P63mc CdSe(11-20) on R32 Ni3Se2(10-11) was studied in ML-r²SCAN+rVV10 (remark: this method failed a lab check), where its separation work equals 0.6 J m⁻².
Within ML-r²SCAN+rVV10, rhombohedral MgTiO₃(01-12) covered by orthorhombic La₂TiO₅(001) (remark: this method failed a lab check) is found to have a separation work of 1.8 J m⁻².
Within ML-r²SCAN+rVV10, orthorhombic RuAs₂(010) covered by hexagonal AgCoO₂(10-14) (remark: this method failed a lab check) is found to have a separation work of 1.7 J m⁻².
Within ML-r²SCAN+rVV10, tetragonal Ca₄As₂O(101) covered by orthorhombic Pd₃B(001), coincidence cell 3 (remark: this method failed a lab check) is found to have a separation work of 1.9 J m⁻².
P63/mmc Zn(0001) on P42/mnm CoGa3(111) was studied in ML-r²SCAN+rVV10 (remark: this method failed a lab check), where its separation work equals 1.6 J m⁻².
Within ML-r²SCAN+rVV10, trigonal MgCl₂(0001) covered by γ-Li₃PO₄(101) (remark: this method failed a lab check) is found to have a separation work of 0.2 J m⁻².
Within ML-r²SCAN+rVV10, P-62m Pd2Ge(10-11) on Pm-3m SrTiO3(100) (remark: this method failed a lab check) is found to have a separation work of 1.2 J m⁻².
Fm-3m Co(110) on Pm-3m LaMg(100) was studied in ML-r²SCAN+rVV10 (remark: this method failed a lab check), where its separation work equals 3.1 J m⁻².
Within ML-r²SCAN+rVV10, tetragonal CuGaS₂(110) covered by orthorhombic Ti₃B₄(001) (remark: this method failed a lab check) is found to have a separation work of 2.4 J m⁻².
tetragonal Cu₂HgSiTe₄(001) covered by monoclinic Cu₆Sn₅(001), coincidence cell 2 was studied in ML-r²SCAN+rVV10 (remark: this method failed a lab check), where its separation work equals 0.9 J m⁻².
Within ML-r²SCAN+rVV10, cubic Ge(111) covered by A15 W(111), coincidence cell 3 (remark: this method failed a lab check) is found to have a separation work of 3.9 J m⁻².
Within ML-r²SCAN+rVV10, Fm-3m PbTe(100) on Cmc21 Sr2Nb2O7(010), fit 2 (remark: this method failed a lab check) is found to have a separation work of 0.4 J m⁻².
Within ML-r²SCAN+rVV10, orthorhombic Cu₂SnTe₃(101) covered by trigonal HfS₂(0001) (remark: this method failed a lab check) is found to have a separation work of 0.3 J m⁻².
Within ML-r²SCAN+rVV10, cubic BaSnO₃(110) covered by cubic AlP(110) (remark: this method failed a lab check) is found to have a separation work of 1.9 J m⁻².
I4/mcm Mo2B(001) on Pnma Sr3SiO(010) was studied in ML-r²SCAN+rVV10 (remark: this method failed a lab check), where its separation work equals 1.8 J m⁻².
orthorhombic Ba₅Sb₄(001) covered by cubic Sr₃SnO(110) was studied in ML-r²SCAN+rVV10 (remark: this method failed a lab check), where its separation work equals 0.9 J m⁻².
Within ML-r²SCAN+rVV10, orthorhombic CaTiO₃(001) covered by rhombohedral RbTbSe₂(10-11), coincidence cell 2 (remark: this method failed a lab check) is found to have a separation work of 0.6 J m⁻².
Within ML-r²SCAN+rVV10, hexagonal WS₂(0001) covered by tetragonal AlInP₂(100) [zincblende (110)] (remark: this method failed a lab check) is found to have a separation work of 0.2 J m⁻².
Within ML-r²SCAN+rVV10, Pm-3m SrTl(100) on F-43m VFeSb(100) (remark: this method failed a lab check) is found to have a separation work of 2.0 J m⁻².
Within ML-r²SCAN+rVV10, Im-3m Li(111) on C2/m Ga2O3(100) (remark: this method failed a lab check) is found to have a separation work of 1.6 J m⁻².
Within ML-r²SCAN+rVV10, rhombohedral double perovskite Ba₂BiSbO₆(01-12) covered by cubic ZnS(110) (remark: this method failed a lab check) is found to have a separation work of 0.7 J m⁻².
Within ML-r²SCAN+rVV10, λ-NdBO₃(011) covered by tetragonal TiAl(101) (remark: this method failed a lab check) is found to have a separation work of 1.0 J m⁻².
Within ML-r²SCAN+rVV10, C2/m In2Si2O7(110) on P-6m2 LiPd(10-11) (remark: this method failed a lab check) is found to have a separation work of 2.0 J m⁻².
Within ML-r²SCAN+rVV10, rhombohedral KHoS₂(0001) covered by fcc Cu(110) (remark: this method failed a lab check) is found to have a separation work of 0.4 J m⁻².